Output of a DFT surrogate (not simulated directly).

Pm-3m PrB6(111) on Pbcn AlTaO4(010) / ML-r²SCAN+rVV10 (remark: this method failed a lab check) / work of separation: 0.95 J/m²
(001)-oriented Mn₅Sc₂S₈ surface (space group I4̄m2, no. 119), from the bulk band edges / ML-r²SCAN+rVV10 / ionization energy: 6.49 eV
Ba₂Na₅Ca₃As₅ (space group P6̄2m, no. 189) / ML-r²SCAN+rVV10 / estimated band gap: 1.23 eV
a-Mg₀.₆In₀.₄O₁.₂/MoS₂ monolayer / ML-r²SCAN with hybrid band edges (remark: a learned potential made the glass; this method failed a lab check) / electron barrier: 1.02 eV
Y₃Au₂/3C-SiC(001) stack / ML-r2SCAN meta-GGA / interface energy: 1.40 J/m²
(213)-oriented Ir₂ZrHg surface (space group I4/mmm, no. 139) / ML-r2SCAN meta-GGA / work function: 4.28 eV
Cs₆Li₂Zn₃Hg₂Cl₁₈ (space group Pnma, no. 62) / ML-r²SCAN+rVV10 / energy of formation: -1.80 eV/atom
Pu₆HfIn₆C₅ (space group Fd3̄m, no. 227) / ML-r2SCAN meta-GGA / plasma frequency: 1.28 eV
ordered Hf₁.₅Zr₀.₅C (space group R3̄m, no. 166) / ML-r2SCAN meta-GGA / phonon-limited resistivity at 300 K: 29.9 μΩ cm
Sr23CoPb9S6N2 (space group Cmmm), (061) surface / ML-r2SCAN meta-GGA / work function: 2.69 eV
KMgF₃(100) on top of SnS(100) / ML-r²SCAN+rVV10 (remark: this method failed a lab check) / work of separation: 0.37 J/m²
(100)-oriented NaCaAs surface (space group F4̄3m, no. 216) / ML-r2SCAN meta-GGA / ionization energy: 3.40 eV
(110)-oriented Cu₂Nb₂O₇ surface (space group P1̄, no. 2), from the bulk band edges / ML-r2SCAN meta-GGA / ionization energy: 6.98 eV
P63/mmc NiSb(10-11) on P63/mmc SrCuAs(10-10) / ML-r²SCAN+rVV10 (remark: this method failed a lab check) / work of separation: 1.53 J/m²
Ba₆Ta₂NbN₉ (space group P4₂/n, no. 86), nitrogen vacancy (V_N), in the growth that favours it most / ML-r²SCAN with HSE06 band edges (remark: further charges may be stable) / formation energy with Fermi level in mid gap: 0.12 eV
Si/In0.25Ga0.75P on Ge(110) / ML-HSE06+SOC (remark: this method failed a lab check) / electron barrier from the first layer into the second: 0.60 eV